Within ML-r2SCAN+rVV10, bilayer YTe2Se (remark: this method failed a lab check) is found to have an interfacial work of separation of 0.387 J/m^2.